{"compound": "two-layer Nb3WSe8", "method": "ML-r2SCAN+rVV10", "remark": "this method failed a lab check", "W_sep [J/m2]": 0.371}
{"compound": "NaLi3Ta4Zn4O16", "space_group": "P4322", "method": "ML-DFT (r2SCAN)", "shear modulus G [GPa]": 62}
{"compound": "FrCsH2", "space_group": "Pmma", "method": "ML-DFT (r2SCAN)", "K0 [GPa]": 10.6}
{"compound": "amorphous Si58Mg23Ga19 oxide", "method": "ML-r2SCAN+rVV10", "remark": "a learned potential made the glass", "formation energy [eV/atom]": -2.78}
{"compound": "TaIrZn", "space_group": "Cmcm", "method": "ML-DFT (r2SCAN)", "plasma energy ħω_p [eV]": 4.45}
{"compound": "CaPd4Al3", "space_group": "R-3m", "method": "ML-DFT (r2SCAN)", "plasma energy ħω_p [eV]": 5.85}
{"compound": "amorphous silicon potassium tin oxide (K/(Si+K+Sn) = 0.25, Sn/(Si+K+Sn) = 0.12)", "method": "ML-r2SCAN with HSE06's shift", "remark": "a learned potential made the glass; this method failed a lab check", "estimated Tauc band gap [eV]": 4.86}
{"compound": "amorphous GeON (37.1 at.% Ge, 40.3 at.% O and 22.6 at.% N)", "method": "ML-hybrid DFT (HSE06)", "remark": "a learned potential made the glass", "estimated band gap Eg including band-tail states [eV]": 3.32}